Q: What does ML-r²SCAN give for YbHfMnSiH3 (P2_12_12_1, orthorhombic)?
A: The predicted energy band gap is 0.0 eV.